Estimated by a model fitted to DFT

Within ML-estimated HSE06, the W-F pair (W_Zr–F_O) in baddeleyite (zirconia) (remark: shallow levels aren't counted) is found to have a (0/−1) acceptor level above the valence band of 5.05 eV.
Within ML-estimated HSE06, the Na-F pair (Na_i–F_i) in gallium arsenide (GaAs) is found to have a binding energy of the complex (energy released on pairing) for E_F at the VBM of 0.1 eV.
The Cr-Si pair (Cr_i–Si_C) in diamond (carbon) was studied in ML-predicted HSE06, where its binding energy of the complex (energy released on pairing) for neutral pair from neutral constituents equals 0.79 eV.
The Co-Si pair (Co_i–Si_Hf) in ordered Hf0.5Zr0.5O2 [Pc, no. 7] (ordered alloy structure) was studied in estimated HSE06, where its binding energy of the complex (energy released on pairing) for Si_Hf (q = 0) + Co_i (q = +1) ⇌ (Si_Hf-Co_i) (q = +1) equals 1 eV.